formula, space group, case, theory, remark, result
monoclinic NaSr₂Co₂N₃, C2/c, -, ML-HSE06, -, estimated band gap 1.70 eV
monoclinic Cd₂ZnTe₃, Cc, potassium on the cadmium site, "an ML model of the study of a defect (r²SCAN+rVV10, against HSE06's band edges, with one trapped carrier's self-interaction removed)", further charges may be stable, "defect's formation energy in mid-gap, under the growth that favours it 1.33 eV"
Nb in Al at 550 K, -, -, ML-r2SCAN, -, free energy of segregation to grain boundaries -0.38 eV
non-crystalline La-Te-Si-O (cation ratio La:Te:Si = 47:31:22), -, -, ML-r²SCAN+rVV10, a learned potential made the glass, density 5.35 g/cm³
"tetragonal CdZnTe₂(100) [zincblende (110)] on a fcc copper(111) substrate, lattice match 3", -, -, ML-r²SCAN+rVV10, this method failed a lab check, work of separation 1.40 J/m²
1L-Sb₂Te₃/nickel monoaluminide (110) interface, -, -, ML-r²SCAN+rVV10 with HSE06 band edges, this method failed a lab check, electron barrier -0.26 eV
Pd₅In₃/SiGe(110) interface, -, -, ML-r2SCAN, -, interface energy 0.43 J/m²
monoclinic Y₄ZnPSe₂, P2/m, -, "ML-r²SCAN, quasi-harmonic to first order", -, mean linear thermal expansion at 300 K by r2SCAN 10.9 10⁻⁶/K
R-3 CaSnO3(0001) on R-3m PdCoO2(0001), -, -, ML-r²SCAN+rVV10, this method failed a lab check, work of separation 2.05 J/m²
NiAl on InGaP2(001), -, -, ML-r2SCAN, -, interface energy 1.06 J/m²
"In₀.₀₆₂₅Al₀.₂₅Ga₀.₆₈₇₅N/Al₀.₇₅In₀.₂₅N heterojunction, coherently strained to (0001)-oriented GaN", -, -, ML-HSE06 + SOC, this method failed a lab check, electron barrier from the first layer into the second -0.03 eV
triclinic BaCs₂SnSe₃S, P1, -, ML-HSE06, -, electronic permittivity 4.08
tetragonal ordered Mg₀.₅Zn₁.₅SeO, P4̄, "zinc self-interstitial, in the growth limit that most favours this defect", ML-r²SCAN with HSE06 band edges, further charges may be stable, formation energy with Fermi level in mid gap 1.24 eV
amorphous Ta63Al20Si17 oxide, -, -, ML-r2SCAN, a learned potential made the glass, estimated gap with tail states 3.70 eV
1L-WS₂/nickel(111) interface, -, -, ML-r²SCAN+rVV10, -, unrelaxed work of separation 1.23 J/m²
tetragonal Sr₁₀Ti₃SnO₁₆, I4/mmm, -, ML-r2SCAN, -, estimated band gap 0.00 eV
PdGa₅/indium arsenide (100) interface, -, -, ML-r2SCAN, -, interface energy 0.41 J/m²
monoclinic Cs₂CuF₈, C2/m, -, ML-r2SCAN, -, mean electron effective mass 11.8 m_e
triclinic NaAl₃S₅, P1, -, ML-r2SCAN, -, estimated band gap 3.87 eV
cubic Sr₆Nb₃Fe₅Cl₄O₁₉, Fm3̄m, -, ML-r²SCAN+U and HSE06, -, static dielectric constant 36.5
La4RuN, C2/m, (11-1) surface, ML-r²SCAN+rVV10, -, work function 2.71 eV
hexagonal Zr₆GaTe₂, P6̄2m, -, ML-r2SCAN, -, bulk modulus 114 GPa
rhombohedral AuAl₃(BO₃)₄, R32, -, ML-r²SCAN+rVV10, -, estimated band gap 1.11 eV
trigonal Y₃Rh₉B₂As, P3̄m1, -, ML-r2SCAN, -, estimated band gap 0.00 eV
"β-Al₁.₅In₀.₂₅Ga₀.₂₅O₃/β-Ga₀.₇₅Al₁.₂₅O₃ heterojunction, coherently strained to (010)-oriented β-Al₀.₇₅Ga₁.₂₅O₃", -, -, an ML model of a dielectric-dependent hybrid + SOC, this method failed a lab check, hole barrier from the first layer into the second -0.13 eV
palladium/germanium(111) interface, -, -, ML-r2SCAN, -, interface energy -2.82 J/m²
hexagonal Ac₃In₃Ru₂Pt₇, P6₃/mmc, -, ML-r2SCAN, -, formation energy -0.78 eV/atom
PdAsP, Cc, "(11-2) surface, from the bulk band edges", ML-r2SCAN, -, ionization energy 5.18 eV
orthorhombic W₃Cr₃B₄, Amm2, (0 3 1) face, ML-r2SCAN, -, work function 4.76 eV
rhombohedral SrNd₂Hf₃Si₂S₆, R3̄m, -, ML-PBEsol, 4f levels left out, estimated band gap 0.00 eV
orthorhombic TaRuTe₄, Pmn2₁, -, ML-r2SCAN, -, bulk modulus 27.3 GPa
orthorhombic Mg₂TiGeN₄, Pmn2₁, -, ML-r2SCAN, -, shear modulus 73 GPa